Surrogate-model predictions

{"formula": "B2 HoMg (110) on a cubic CdTe (110) substrate", "xc": "ML-r²SCAN+rVV10", "remark": "this method failed a lab check: work of separation", "work of separation [J/m²]": 1.61}
{"formula": "I4/mcm Zr2Ni(110) on I4/mmm TaNi2(112)", "xc": "ML-r²SCAN+rVV10", "work of separation [J/m²]": 4.74}
{"formula": "monoclinic Ni3Sn4 (20-1) on an orthorhombic Ag2BaSnSe4 (010) substrate", "xc": "ML-r²SCAN+rVV10", "remark": "this method failed a lab check: work of separation", "work of separation [J/m²]": 0.89}
{"formula": "cubic HfPdSn (100) on a zinc-blende ZnTe (100) substrate", "xc": "ML-r²SCAN+rVV10", "work of separation [J/m²]": 1.8}